Learned estimates of DFT results for known or invented materials (not first-principles results):

compound	method	remark	result
Ba2MgWO6 (100)/SrO (100)	ML-r2SCAN+rVV10 with HSE06 band edges	-	valence band offset ΔEv (positive if lower in SrO) -0.38 eV
BiOF (001)/HfS3 (001)	ML-r2SCAN+rVV10 with HSE06 band edges	-	valence band offset ΔEv (positive if lower in HfS3) -0.82 eV
In2O3 (100)/MnTiO3 (01-12)	ML-r2SCAN+rVV10 with HSE06 band edges	-	valence band offset ΔEv (positive if lower in MnTiO3) -1.28 eV
InAs (110)/4H SiC (10-10)	ML-r2SCAN+rVV10 with HSE06 band edges	-	valence band offset ΔEv (positive if lower in SiC) 0.85 eV
LiC (101)/RbTmS2 (10-14), coincidence cell 4	ML-r2SCAN+rVV10 with HSE06 band edges	4f levels left out	valence band offset ΔEv (positive if lower in RbTmS2) -1.68 eV
I41/amd HfSiO4(100) on I41/amd ScVO4(100)	ML-r2SCAN+rVV10 with HSE06 band edges	-	valence band offset ΔEv (positive if lower in ScVO4) -0.25 eV
cubic GaN (110)/CuGaTe2 (110)	ML-r2SCAN+rVV10 with HSE06 band edges	-	valence band offset ΔEv (positive if lower in CuGaTe2) -1.77 eV
Mg2Ge (111)/RbYS2 (10-14), coincidence cell 2	ML-r2SCAN+rVV10 with HSE06 band edges	-	valence band offset ΔEv (positive if lower in RbYS2) 2.65 eV